ML estimates for real and hypothetical materials.

Calculations on As1 La2 Se5 (space group Pbam) with ML-r2SCAN+rVV10 yield a Drude plasma energy (maximum over directions) of 3.18 eV.
With ML-r2SCAN, we obtain for Co2 Rh1 Ti9 (space group P4/mmm) a Drude plasma energy (maximum over directions) of 2.95 eV.
Calculations on Al2 Hf1 V8 (space group C2/m) with ML-r2SCAN yield a Drude plasma energy (maximum over directions) of 1.82 eV.
Calculations on Ca3 O9 Sc2 Ta1 (space group P$\bar{3}$m1) with ML-r2SCAN yield a Drude plasma energy (maximum over directions) of 1.22 eV.